Rough figures, taken from calculations and perturbed at random.

In this work, the change in electron Schottky barrier height for the gallium impurity occupying silicon site 3 in plane 2, surrounded by 4 Si, at an amorphous Zr<sub>0.50</sub>Si<sub>0.50</sub> contact on silicon (sample 1) at the approximate r2SCAN (Ansatz, on VASP's structure, k points: 4) level is about 0.17 eV.
Approximate hybrid DFT (HSE06) predicts the binding energy (positive = bound) for E<sub>F</sub> at the CBM for Ga on Al's site next to a vacancy of O in θ-Al2O3 (C2/m) to be about 1.6 eV.
Going by approximate hybrid DFT (HSE06), the binding energy (positive = bound) for neutral pair from neutral constituents for Sn on Ge's site next to interstitial F in zinc-blende SiGe (F-43m, an ordered alloy) (remark: Sn_Ge–F_i(0) may not be converged; Sn_Ge(0) can rearrange into a lower defect; F_i can rearrange into a lower defect) should be about -0.48 eV.
Turning to Ge on (001) Si with Al substitution for either Ge or Si at the interface (at a coverage of 1.69 × 10¹⁴ atoms cm⁻²), the approximate DFT (r2SCAN) solute energy relative to the main interface site (Ge site, second atomic layer on the Ge side) amounts to about -0.03 eV.
What does approximate DFT (r2SCAN) give for the E(d = 3.4 Å) − E(nearest pair) for q = -2 (lowest found) of a substitutional N impurity at the O site neighboring a substitutional Be impurity at the Ga site in β-gallium(III) oxide (C2/m)? about -0.69 eV.
Question: For a Sr<sub>3</sub>Co electrode on a-Al<sub>2</sub>O<sub>3</sub> (remark: a learned potential made the glass), what is the work of separation with slabs frozen at the interface geometry in approximate DFT (r2SCAN)? Answer: 2.31 J m-2.
Using approximate r2SCAN with HSE06 band edges, we find that the p-type SBH for VSi2 on Si(111), with segregated Pt (remark: this method failed its lab check) is -0.1 eV.
Result for As migration by the vacancy mechanism in SiC (F-43m, 3C, on Si's site, paired with a vacancy of Si, charge 0, unpaired electrons: 1), approximate DFT (r2SCAN) level, energy of the highest saddle point for an impurity jump: about 4.15 eV.
Here the E<sub>c</sub>(second layer) - E<sub>c</sub>(first layer) for the ZnTe–Ga<sub>0.3125</sub>Al<sub>0.6875</sub>Sb heterointerface, coherently strained to (110)-oriented GaSb (remark: this method failed a lab check: barrier for electrons) is given by approximate HSE06+SOC as -0.09 eV.
With approximate r2SCAN+rVV10, the separation work for Pm-3m Rb3AuO(110) on P-1 HfZrO4(001) [baddeleyite (001)] is about 1.41 J m-2.
We report the approximate hybrid DFT (HSE06) segregation energy from bulk In<sub>0.5</sub>Ga<sub>0.5</sub>As for a substitutional B impurity (Ga or In site) at the In<sub>0.5</sub>Ga<sub>0.5</sub>As/InP(001) interface (at a coverage of 1.43 × 10¹⁴ atoms cm⁻²) as about -0.18 eV.
In the approximate hybrid DFT (HSE06) description of the O self-interstitial neighboring a substitutional Zr impurity at the Hf site in ferroelectric orthorhombic hafnia, the binding energy (positive = bound) for neutral pair from neutral constituents is -0.11 eV.
Approximate hybrid DFT (HSE06) puts the E<sub>mig</sub> along [0 1 0] for Zn<sub>i</sub> migration in aluminum oxide (C2/m, θ-phase, charge state +2) at 0.85 eV.
